Estimates for ideal, clean interfaces

Within ML-predicted r2SCAN+rVV10, Pna21 MgGeN2(100) on R-3m CsICl2(01-12) is found to have a work of separation of 0.49 J/m².

orthorhombic YGe<sub>3</sub> (001) on hexagonal NbSe<sub>2</sub> (0001) was studied in ML-predicted r2SCAN+rVV10, where its work of separation equals 0.84 J/m².

hexagonal ZrNi<sub>3</sub> (10-11) on tetragonal Nb<sub>3</sub>B<sub>2</sub> (100) was studied in ML-predicted r2SCAN+rVV10, where its work of separation equals 5.36 J/m².

cubic ZrMo<sub>2</sub> (110) on cubic NaI (100) was studied in ML-predicted r2SCAN+rVV10 (remark: this method failed a lab check: work of separation), where its work of separation equals 0.84 J/m².

Pm-3m NiAl(110) on P42/mnm IrO2(110) was studied in ML-predicted r2SCAN+rVV10, where its work of separation equals 3.1 J/m².

Within ML-predicted r2SCAN+rVV10, tetragonal YB<sub>4</sub> (100) on hexagonal AlTi<sub>4</sub>N<sub>3</sub> (0001) is found to have a work of separation of 3.07 J/m².

Within ML-predicted r2SCAN+rVV10, P63/mmc Hf(10-11) on Fm-3m Ag(100) is found to have a work of separation of 2.91 J/m².

R-3m B(10-11) on P42/nmc ZrO2(001) was studied in ML-predicted r2SCAN+rVV10, where its work of separation equals 2.71 J/m².